Estimated by a model fitted to DFT

According to surrogate r²SCAN+rVV10, the Ag(110)/SnS2(0001) interface (remark: this method failed a lab check: work of separation) has a work of separation W_sep of 0.91 J/m2. At the surrogate r²SCAN+rVV10 level, the MoGe2(001)/CaAgP(10-10) interface (remark: this method failed a lab check: work of separation) shows a work of separation W_sep of 2.17 J/m2. According to surrogate r²SCAN+rVV10, the tetragonal HfO2(001)/Mg2NF(001) interface has a work of separation W_sep of 0.92 J/m2. According to surrogate r²SCAN+rVV10, the TiAl3(001)/ZrS(001) interface has a work of separation W_sep of 1.47 J/m2. According to surrogate r²SCAN+rVV10, the Na(111)/PtIn2(111) interface has a work of separation W_sep of 1.17 J/m2. According to surrogate r²SCAN+rVV10, Cmcm HfGe2(010) on Fd-3m ZnGa2O4(100) (remark: this method failed a lab check: work of separation) has a work of separation W_sep of 2.85 J/m2. At the surrogate r²SCAN+rVV10 level, the SrSn2As2(0001)/ScRh3(111) interface shows a work of separation W_sep of 1.95 J/m2. At the surrogate r²SCAN+rVV10 level, the HfRu(100)/Sr2Nb5O9(001) interface shows a work of separation W_sep of 2.53 J/m2. According to surrogate r²SCAN+rVV10, the YbSi2(10-11)/Ru5Si3(110) interface has a work of separation W_sep of 3.76 J/m2. According to surrogate r²SCAN+rVV10, Pm-3m ZrRh3(100) on Pm-3m TaIr3(100) has a work of separation W_sep of 7.35 J/m2. According to surrogate r²SCAN+rVV10, a Sb(0001) coating on TiAl-ended Ti3AlN(111) (remark: this method has passed no lab check, and failed one on pairs that react) has a work of separation W_sep of 1.74 J/m2. According to surrogate r²SCAN+rVV10, the Pd4Se(100)/BaO(100) interface (remark: this method failed a lab check: work of separation) has a work of separation W_sep of 1.44 J/m2. According to surrogate r²SCAN+rVV10, the PtGe2(110)/TlInTe2(100) interface (remark: this method failed a lab check: work of separation) has a work of separation W_sep of 0.57 J/m2. According to surrogate r²SCAN+rVV10, the Ta2AlC(0001)/SrMg2As2(10-11) interface (remark: this method failed a lab check: work of separation) has a work of separation W_sep of 1.74 J/m2. At the surrogate r²SCAN+rVV10 level, the YMg(100)/ZrGe(010) interface shows a work of separation W_sep of 2.32 J/m2. At the surrogate r²SCAN+rVV10 level, the Ti2GaC(0001)/Tm(10-10) interface shows a work of separation W_sep of 3.21 J/m2. According to surrogate r²SCAN+rVV10, the Nb(110)/AgAlSe2(110) interface (remark: this method failed a lab check: work of separation) has a work of separation W_sep of 2.41 J/m2. At the surrogate r²SCAN+rVV10 level, the Fe2B(001)/LaPb3(100) interface shows a work of separation W_sep of 2.48 J/m2. According to surrogate r²SCAN+rVV10, a Ta(110) coating on ZrC(001) (remark: this method has passed no lab check, and failed one on pairs that react) has a work of separation W_sep of 3.53 J/m2. At the surrogate r²SCAN+rVV10 level, a CuAu(101) coating on LiNbO3(11−20) (remark: this method failed a lab check: a work of adhesion's change between two substrates) shows a work of separation W_sep of 1.05 J/m2. At the surrogate r²SCAN+rVV10 level, the Mg(0001)/HfSiO4(110) interface (remark: this method failed a lab check: work of separation) shows a work of separation W_sep of 0.73 J/m2. At the surrogate r²SCAN+rVV10 level, the HgCdTe2(100) [zincblende (110)]/KMgF3(110) interface shows a work of separation W_sep of 0.27 J/m2. At the surrogate r²SCAN+rVV10 level, the TaS2(0001)/Bi2O2Te(112) interface (remark: this method failed a lab check: work of separation) shows a work of separation W_sep of 0.51 J/m2. At the surrogate r²SCAN+rVV10 level, the rhombohedral Ga2O3(0001)/BaMg2P2(0001) interface shows a work of separation W_sep of 1.76 J/m2.